Surrogate-model predictions

Crystal, Functional, Work of separation [J/m²]
Pnma SrHfO3(101) on P4mm BaTiO3(100), ML-predicted r2SCAN+rVV10, 3.1